Within ML-DD-RSH-CAM, a substitutional Cl impurity at the O site in B5 Na1 O9 Pb1 (space group #14) (remark: further charges may be stable) is found to have a transition level above valence band (0/-1) of 6.33 eV.